Estimates, from a fitted model

Table. ML-estimated elastic stiffness constant C11 [gigapascals].
SrLiTaO₄ | 200
RuBr₂.₉₄Cl₀.₀₆ (P6₃/mcm) | 33
V₀.₁Ni₀.₉ (Fm3̄m) | 280
Rb3Cr2F9 | 69
Ag₀.₉Pt₀.₁Au₃ | 190
RbCaMoF₉ | 43
GdPt₂CB₂ | 300
Pd₀.₇₈Pt₀.₂₂ | 270
SbAuO₄ | 160
Cs₀.₂Li₀.₈I | 26
Ni₀.₄Sr₀.₆Re₂O₈ | 79
Nb0.8Mo0.2 | 270
Lu0.04Tm1.96SeO2 | 200
GeIr3 | 430
In3Ag4P3Se14 | 52
RbNiI3 | 28
Cr₂.₁₂Ni₃.₈₈ | 300
Nb₃P₄.₀₄Te₂.₉₆ | 200